SrMoO4(001) [I41/a]/SnO2(110) [P42/mnm] junction
functional: ML-r2SCAN+rVV10 with HSE06 band edges
valence-band offset (SrMoO4 minus SnO2): -0.39 eV

RuMo3Sn4Fe6Al3 (space group P-3m1), (0001) slab
functional: ML-r2SCAN meta-GGA
work function φ: 4.55 eV

Sc6Ba4O13 (space group Iba2), (010) slab
functional: ML-GGA-PBEsol
IP: 5.21 eV

monolayer HfS2 on Ir(110)
functional: ML-r2SCAN+rVV10
unrelaxed work of adhesion: 2.07 J/m2

Sr0.5Pb0.5SnO3/BaTiO3 on SrZr0.75Hf0.25O3(001)
functional: an ML model of a dielectric-dependent hybrid + spin-orbit coupling
remark: this method failed a lab check
valence-band offset (Sr0.5Pb0.5SnO3 minus BaTiO3): 0.03 eV

Gd2CBr2 (space group P-3m1), at 300 K
functional: ML-r2SCAN+rVV10
isotopically pure lattice thermal conductivity: 5.6 W/mK

Ge4B2Au2S9O (space group C2/c)
functional: ML-r2SCAN meta-GGA
directionally averaged lattice thermal conductivity κ_l at 300 K for a monoisotopic composition (Peierls–Boltzmann equation, r2SCAN): 0.68 W/mK

amorphous Bi76B17Si7 oxynitride with 36% N
functional: ML-r2SCAN+rVV10
remark: a learned potential made the glass
per-atom formation energy: -1.18 eV per atom